Surrogate-model predictions

o-hafnium(IV) oxide (Pca2_1), Ni–Se defect pair (Ni_{i}–Se_{O}) by ML-estimated HSE06 hybrid DFT => binding energy (positive if they attract) (Se_O(+4) + Ni_i(+4) → Se_O–Ni_i(+8)) -2.09 eV
bixbyite In2O3 (Ia-3), Al on In's site next to Mo on In's site by ML-HSE06 hybrid DFT => binding energy (positive if they attract) (between neutral defects) 0.01 eV
wurtzite GaN (P63mc), Ge on Ga's site next to interstitial Li by ML-estimated HSE06 hybrid DFT => binding energy (positive if they attract) (between neutral defects) -0.47 eV
rutile GeO2 (P42/mnm), Ga on Ge's site next to Sc on Ge's site by ML-HSE06 hybrid DFT => binding energy (positive if they attract) (Fermi level at the conduction band's bottom) -0.41 eV